Estimates, from a fitted model

Columns: ML-estimated band gap [eV]; ML-estimated Debye temperature Θ_D [K]; ML-estimated volume per atom [Å^3]; ML-estimated optical dielectric constant
Rb0.6Cs0.4PbI3 is 1.96 103 44.2 5.1
Rb2KVCl6 is 2.47 182 28.7 2.70
Y4InSbSe9 is 1.39 233 25.1 8.3
LiInTe0.2S1.8 is 2.96 264 23.4 4.72
MnO2(SN)2 is 2.72 278 16.04 3.91
orthorhombic Mo4BTe8 (Pbam, no. 55) is 0.12 198 24.4 14.9
Cs2DyCu3Te3.2S0.8 is 1.39 177 28.7 6.8
Ti3N4 is 0.89 768 9.56 13.0
CsPbI0.11Br2.89 is 2.34 119 39.0 4.17
Ba3O24Ta8Zn is 3.85 376 13.17 4.47
AlBe2CuSe4 is 3.27 352 19.17 5.8
Si2PCu is 0.99 495 16.72 14.9
Cs2Se is 3.26 114 44.1 3.83
NiO3Sb is 2.40 450 11.28 4.99
Mn8.25Fe2.75Si19 is 0.56 715 12.26 22.8
Hf3Mg2Cd3F22 is 7.76 318 13.86 2.11
CoHg2O6 is 1.87 203 14.20 5.8
AlSb0.89As0.11 is 1.60 302 28.2 9.9
Sr2.91Ba0.09GeSb2Se8 is 1.11 199 28.0 8.2
Na8CeO5.99S0.01 is 3.32 457 14.21 2.99
Rb9Bi13O24 is 2.75 175 20.4 4.13
SrGd2ZrO6 is 5.27 435 14.30 4.22
SrZnS0.9Se0.1O (P63mc) is 3.25 325 19.38 4.21
Cs0.9Rb0.1Gd2Ag3Se5 is 1.74 184 26.5 7.2